Task: estimate the ML-r²SCAN result for the (100) surface of Ba7NpCO11 (P-421m).
Answer: valence band maximum below the vacuum level 2.26 eV

Q: What does ML-r²SCAN give for a crystalline Ru3ScN4/a-Al2O3 stack (remark: a learned potential made the glass; this method failed a lab check)?
A: The effective metal work function is 3.95 eV.

Q: What does ML-HSE06 give for F on Te's site in AgCuCdSiTe4 (I-4) (remark: further charges may be stable)?
A: The (+1/0) defect level above the top of the valence band is 1.13 eV.

Q: What does ML-r²SCAN give for SrTcO4I (C2/m) (at 300 K)?
A: The κL (isotopically pure) is 0.85 W/m-K.

Task: estimate the ML-r2SCAN+rVV10 with HSE06 band edges result for the Rh(111)/1L ZrSe2 contact (remark: this method failed a lab check).
Answer: n-type SBH 0.41 eV

Task: estimate the ML-r2SCAN+rVV10 result for AcRbTe2 (#225).
Answer: effective mass of holes 0.83 m_e

Q: What does ML-r²SCAN give for the neutral V(Ge) defect in Ga2Ca4Ge2O11 (#5) (Ge-rich growth conditions)?
A: The formation energy is 8.35 eV.

Task: estimate the ML-r2SCAN+rVV10 result for Ba2ScGeIr2O9 (P422).
Answer: enthalpy of formation -2.24 eV atom⁻¹

Q: What does ML-r²SCAN give for CdTe(001) with a MgIr2 overlayer?
A: The specific interface energy γi is 0.68 J m-2.

Q: What does ML-r2SCAN+rVV10 with HSE06 band edges give for CaMgC2O6(10-11) (R-3) on a Na2HgO2(001) (I4/mmm) substrate?
A: The barrier height for holes going from CaMgC2O6 to Na2HgO2 is -2.30 eV.

Task: estimate the ML-r2SCANh result for barium manganese arsenide (BaMn2As2) (#139) (remark: without LO-TO splitting).
Answer: ω_max(Γ) 240 cm-1

Q: What does ML-r2SCAN+rVV10 give for CoAl(100) (Pm-3m) grown on La4O4Se3(010) (Amm2), lattice match 2 (remark: this method failed a lab check)?
A: The work of separation W_sep is 2.31 J m-2.

Q: What does ML-r²SCAN give for LaPtGa6 (P4/mmm)?
A: The compression modulus is 93 GPa.

Task: estimate the ML-HSE06 result for Ga5Si4Ag3SnO19 (P-42m).
Answer: predicted electronic band gap 3.25 eV

Q: What does ML-r²SCAN give for a neutral Al vacancy in TaNi13Pd2Al4 (P4/m) (Al-rich)?
A: The formation energy is 3.54 eV.

Task: estimate the ML-r²SCAN result for ZnO(000-1) with a ScZn12 overlayer.
Answer: specific interface energy γi -0.38 J m-2

Task: estimate the ML-r²SCAN result for NbTa2Dy3O12 (#40) (remark: without LO-TO splitting).
Answer: ω_max(Γ) 893 cm-1

Task: estimate the ML-r²SCAN result for the Ta(Pd) alloy at 550 K.
Answer: intergranular segregation free energy -0.54 eV

Task: estimate the ML-r2SCAN with HSE06 band edges result for Ga2AsSb(001) with a ScRh overlayer (remark: this method failed a lab check).
Answer: n-type SBH -0.07 eV

Q: What does ML-r²SCAN give for Cr2Mo4Ti5 (#63)?
A: The enthalpy of formation is -0.01 eV atom⁻¹.

Q: What does ML-HSE06 with spin–orbit coupling give for the Cd0.625Zn0.375Se–AlSb0.3125As0.6875 heterointerface, pseudomorphic on AlAs0.625Sb0.375(001) (remark: this method failed a lab check)?
A: The barrier height for holes going from Zn0.375Cd0.625Se to AlAs0.6875Sb0.3125 is -0.84 eV.

Q: What does ML-r2SCAN+rVV10 give for AlGa2AsTe3 (#7) (remark: without LO-TO splitting)?
A: The ω_max(Γ) is 350 cm-1.

Q: What does an ML model of a dielectric-dependent hybrid with spin–orbit coupling give for the BaSn0.5Zr0.5O3–LaScO3 heterointerface, pseudomorphic on YLuO3(001) (remark: this method failed a lab check)?
A: The barrier height for electrons going from BaZr0.5Sn0.5O3 to LaScO3 is 0.15 eV.

Task: estimate the ML-r2SCAN+U+rVV10 result for Fe3Cs4F8 (#10) (remark: without LO-TO splitting).
Answer: ω_max(Γ) 450 cm-1

Q: What does ML-r2SCAN+rVV10 give for CdSr2O2I2 (#14) (temperature: 300 K)?
A: The κL (isotopically pure) is 1.22 W/m-K.

Q: What does ML-PBEsol give for KPtGa6 (P4/mmm)?
A: The compression modulus is 65 GPa.

Task: estimate the ML-r²SCAN result for BeGeN2 (#26).
Answer: compression modulus 211 GPa

Task: estimate the ML-r2SCAN+rVV10 result for the (0001) surface of Pd3Tl2S2 (R-3m).
Answer: γ_surf 0.55 J m-2

Q: What does an ML model of a dielectric-dependent hybrid with spin–orbit coupling give for β-Al1.5In0.5O3/β-Al0.75Ga1.25O3 on β-AlGaO3(−201) (remark: this method failed a lab check)?
A: The barrier height for holes going from β-Al1.5In0.5O3 to β-Al0.75Ga1.25O3 is 0.16 eV.

Q: What does ML-r²SCAN give for a dilute Rh solute in palladium (Pd)?
A: The dissolution energy from the elemental solute is 0.22 eV.

Task: estimate the ML-r2SCAN+rVV10 result for a-Ge-La-O-N (cation ratio Ge:La = 93:7, N/(N+O) = 0.2) (remark: a learned potential made the glass).
Answer: formation energy relative to the pure elements -1.54 eV atom⁻¹

Q: What does an ML model of a dielectric-dependent hybrid with spin–orbit coupling give for the β-Ga1.5Al0.5O3–β-In0.25Al0.75GaO3 heterointerface, pseudomorphic on β-Al0.5In0.25Ga1.25O3(−201) (remark: this method failed a lab check)?
A: The barrier height for electrons going from β-Al0.5Ga1.5O3 to β-Al0.75In0.25GaO3 is 0.22 eV.